Estimated by a model fitted to DFT

Fm-3m Ag(100) on Pm-3m Ti3AlC(111) was studied in surrogate r2SCAN+rVV10, where its interfacial work of separation equals 2.84 J/m^2.
Os(0001) on Sr-ended SrVO3(001) (cubic perovskite structure) was studied in surrogate r2SCAN+rVV10 (remark: this method has passed no lab check, and failed one on pairs that react), where its interfacial work of separation equals 1.25 J/m^2.
orthorhombic Hf₃AlN(001)/WC-type MoP(101̄0) was studied in surrogate r2SCAN+rVV10, where its interfacial work of separation equals 3.63 J/m^2.
Within surrogate r2SCAN+rVV10, tetragonal Nb₄O₅(201)/trigonal BiPO₄(0001) (remark: this method failed a lab check: work of separation) is found to have an interfacial work of separation of 1.75 J/m^2.
Td-WTe₂(001)/cubic CdTe(110) was studied in surrogate r2SCAN+rVV10 (remark: this method failed a lab check: work of separation), where its interfacial work of separation equals 0.22 J/m^2.
Within surrogate r2SCAN+rVV10, hexagonal Tm(101̄0)/tetragonal MoO₂(101) is found to have an interfacial work of separation of 4.39 J/m^2.
Within surrogate r2SCAN+rVV10, CsCl-type YbIn(100)/tetragonal Ga₂AsP(100) [zincblende (110)] (remark: this method failed a lab check: work of separation) is found to have an interfacial work of separation of 1.79 J/m^2.
Fm-3m Ca(110) on P42/mnm RuO2(100) was studied in surrogate r2SCAN+rVV10, where its interfacial work of separation equals 4.59 J/m^2.